Learned estimates of DFT results:

ML-r2SCAN meta-GGA run on Al2SnO4Br2 (Pnma), at 300 K finished: lattice component of thermal diffusivity = 2.5 mm²/s
ML-r²SCAN+rVV10 and r²SCAN run on SnH5C2VO3 (P21) finished: maximum energy harvesting figure of merit = 0.8 GPa
ML-r²SCAN shifted to the HSE06 gap run on Sr5Al6O14 (Cmc21) finished: α_dir(589 nm) = 0 per μm
ML-r2SCAN meta-GGA run on K6Rb6Ba6P2C9O35 (I213) finished: predicted dE_g^dir/d ln V = -3.7 eV
ML-r2SCAN meta-GGA run on HgBeS2 (P3m1) finished: vibrational contribution to the free energy at 600 K = -123 meV atom⁻¹
ML-r2SCAN meta-GGA run on ErOs6GeP3 (P-6) finished: r.m.s. Fermi speed = 2.7 ×10⁵ m/s
ML-r2SCAN meta-GGA run on AgAuZn6 (Pnma) finished: reflectivity for light of wavelength 650 nm = 68 %
ML-r2SCAN meta-GGA run on Dy3MgN (Pm-3m) finished: maximum phonon wavenumber = 408 1/cm
ML-r2SCAN meta-GGA run on IrPd3Ag2 (Ibam) finished: ε1 at 633 nm = -14
ML-r2SCAN meta-GGA run on VAu2 (Immm), (150) surface plane finished: half the trace of the surface stress tensor (tensile positive) = 1.8 N/m
ML-r2SCAN meta-GGA run on Y8Si3NSe4 (R-3m) finished: λ_dip (reflectance) = 500 nm
ML-r²SCAN+rVV10 run on InBiP2Se4S4 (Cc), at 300 K finished: median lifetime of heat-carrying phonons = 15 ps
ML-r2SCAN meta-GGA run on SrIr(PO4)2 (C2/m), (100) surface plane finished: half the trace of the surface stress tensor (tensile positive) = 0.8 N/m
ML-r2SCAN meta-GGA run on Er2ScTe3Cl3 (Pm-3m) finished: ΘD = 221 K
ML-vdW-DF-cx run on Pa2Ta4Te9SeS2 (Cc) finished: crystallographic density Dx = 8.5 g cm⁻³
ML-r²SCAN+rVV10 run on cubic V3Sn(100) on top of cubic LaPd3(111) finished: shortest distance across the interface = 2.5 Å
ML-r2SCAN meta-GGA run on YAgMgTe3 (P21/m) finished: energy separation to the next conduction band = 0.3 eV
ML-r²SCAN with HSE06 band edges run on Ga6MoO12 (R-3), interstitial O, in the growth that favours it most (remark: further charges may be stable) finished: E_f(q = +2, EF = E_VBM) = 0.7 eV
ML-HSE06 hybrid DFT run on Cs4SnPdF12 (F-43m) finished: reflectivity below the band gap = 0.037
ML-r2SCAN meta-GGA run on YO (P63/m) finished: reflectivity for light of wavelength 550 nm = 33 %
ML-r²SCAN+rVV10 run on BiSb5 (Cc) finished: universal anisotropy index (5G_V/GR + KV/KR − 6) = 2.6
ML-r2SCAN meta-GGA run on Mg10FeNiPd4Pt4 (P1) finished: spin polarization of the current = 33 %
ML-r2SCAN meta-GGA run on Mg2SnGeN4 (I-43d), (611) surface finished: predicted surface band gap = 0.9 eV
ML-r2SCAN meta-GGA run on AcTaO4 (P2/c), (010) surface finished: E − E_VBM of occupied surface states = 0.22 eV